Learned estimates of DFT results for known or invented materials (not simulated directly).

At the ML-HSE06 on a learned potential's paths level, V$_{Ca}$ migration in MoCaS$_{4}$ [C2/m] (ion charge: 2, path: the easiest) shows an activation energy for migration of 0.81 eV.

According to ML-HSE06 on a learned potential's paths, V$_{Zn}$ migration in InZnPS [R3m] (ion charge: 2, path: the easiest) has an activation energy for migration of 1.20 eV.

According to ML-HSE06 on a learned potential's paths, Cd$_{i}$ diffusion in Bi$_{2}$Sr$_{2}$Cd$_{2}$O [I4/mmm] (ion charge: 2, path: the easiest) has an activation energy for migration of 0.34 eV.

According to ML-r²SCAN on a learned potential's paths, V$_{Sr}$ migration in strontium stannate (SrSnO$_{3}$) [Imma] (ion charge: 2, path: the easiest) has an activation energy for migration of 3.51 eV.

At the ML-r²SCAN+rVV10 on a learned potential's paths level, V$_{S}$ migration in manganese sulfide (MnS) [Pnma] (ion charge: -2, path: the easiest) shows an activation energy for migration of 1.05 eV.

At the ML-r²SCAN on a learned potential's paths level, V$_{O}$ migration in SnSb$_{2}$O$_{6}$ [C2/c] (ion charge: -2, path: the easiest) shows an activation energy for migration of 0.77 eV.

According to ML-r²SCAN on a learned potential's paths, Si migration by the vacancy mechanism in CuSiO3 [Amm2] (charge: 3, path: the easiest) has an activation energy for migration of 2.00 eV.

At the ML-r²SCAN on a learned potential's paths level, Si migration by the interstitial mechanism in MnFeSi5 [Cmcm] (path: the easiest) shows an activation energy for migration of 0.91 eV.